Properties predicted by machine learning for possibly hypothetical materials (not simulated directly):

Compound  Symmetry  Functional  ΘD from the first moment of the phonon DOS [K]
BaPtN  P42/mmc  ML-DFT-r2SCAN  438